Yb/6H-SiC(0001) contact | ML-r2SCAN | interfacial energy: 1.08 J m-2
LaCu2/InAlP2(110) contact | ML-r2SCAN | interfacial energy: -1.18 J m-2
LaPd3/β-Ga2O3(001) contact | ML-r2SCAN | interfacial energy: -0.48 J m-2
CaAu5/Si(110) contact | ML-r2SCAN | interfacial energy: 0.38 J m-2